ML estimates for possibly hypothetical materials:

an ML model of the study of adsorption in HSE06+D4 (starting from r²SCAN's structures) gives the (110) surface plane of MgNiNb₂O₇ in C2, No. 5 an energy of adsorption of CO from the D4-corrected HSE06 hybrid functional of -0.62 eV.

ML-r2SCAN meta-GGA predicts that Si₃As₄ in P4̄3m, No. 215 has a shear modulus of 46.3 GPa.

ML-r2SCAN meta-GGA predicts that Na2CoAgH6 in P-3m1 has an electron effective mass m* of 0.70 m₀.

ML-r²SCAN+rVV10 predicts that the (012) surface plane of ReTeS in P1̄, No. 2 has a surface energy of 0.59 J/m2.

ML-r²SCAN+U and HSE06 predicts that spinel cobalt(II) orthosilicate has a static εr of 9.1.

ML-r2SCAN meta-GGA gives crystalline IrTi on amorphous HfSiO4 (remark: a learned potential made the glass; this method failed a lab check) an EWF of 4.41 eV.

ML-r2SCAN meta-GGA predicts that the (131) surface plane of HfSnSi in Cmcm, No. 63 has a vacuum work function of 4.31 eV.

ML-r²SCAN+rVV10 gives the (100) surface plane of NaTi₅PbO₆ in C2, No. 5 a surface energy of 0.88 J/m2.

ML-r²SCAN+rVV10 with HSE06 band edges gives the orthorhombic Ta₅B₆ (010)/cubic HfPdSn (100) contact (remark: this method failed a lab check) an n-type Schottky barrier height of 0.20 eV.

ML-r²SCAN+rVV10 with HSE06 band edges predicts that zinc metatitanate (101̄4) with a cadmium (0001) overlayer has an n-type Schottky barrier height of 0.87 eV.

ML-r²SCAN+rVV10 predicts that bilayer FeGeSe3 (remark: this method failed a lab check) has a work of separation W_sep of 0.283 J/m2.

ML-r²SCAN+rVV10 gives amorphous Bi39Ge32La29 oxide (remark: a learned potential made the glass) a density of 6.65 g/cm³.

ML-r²SCAN+rVV10 with HSE06 band edges gives the graphite–palladium disulfide monolayer interface (remark: this method failed a lab check) an n-type Schottky barrier height of 0.65 eV.

ML-r²SCAN with HSE06 band edges predicts that an YSn₃ contact on germanium (110) (remark: this method failed a lab check) has an n-type Schottky barrier height of 0.57 eV.

ML-r2SCAN meta-GGA predicts that LaCrSe₃ in Pnma, No. 62 has an enthalpy of formation of -1.59 eV/atom.

ML-HSE06 hybrid DFT gives AgVO(PO₄) in C2/c, No. 15 a high-frequency dielectric constant of 4.73.

ML-r²SCAN+rVV10 with HSE06 band edges gives Sn-terminated calcium stannate (010) with a titanium nitride (001) overlayer an n-type Schottky barrier height of 0.48 eV.

ML-HSE06 + spin-orbit coupling predicts that Ge/ZnTe on In0.3375Al0.6625As(110) (remark: this method failed a lab check) has a valence band offset of Ge with respect to ZnTe of 0.51 eV.

ML-r2SCAN meta-GGA gives Ba₂RuPdGa₆ in R3̄m, No. 166 a ħω_p of 2.34 eV.

ML-r²SCAN with HSE06's shift gives non-crystalline SiO₂–ZrO₂–La₂O₃–P₂O₅ (54.1 mol% SiO₂, 28.2 mol% ZrO₂, 9.4 mol% La₂O₃, 8.2 mol% P₂O₅) (remark: a learned potential made the glass; this method failed a lab check) a predicted optical gap E_opt from Tauc extrapolation of 5.93 eV.

ML-r²SCAN+rVV10 with HSE06 band edges gives R-3m RbNdSe2(0001) on Fm-3m CaS(100) (remark: 4f levels left out) a valence band offset of RbNdSe₂ with respect to CaS of 3.05 eV.

ML-r2SCAN meta-GGA predicts that Sc₈Ta₃Zn₄Pt in P4/mmm, No. 123 has a ħω_p of 3.14 eV.

ML-r2SCAN meta-GGA predicts that Ti2Al2VFe6 in Cc has a predicted VBM–CBM gap of 0.00 eV.

ML-r2SCAN meta-GGA gives LiCa₂NdEu₄F₁₆ in P3, No. 143 an effective mass of holes of 48 m₀.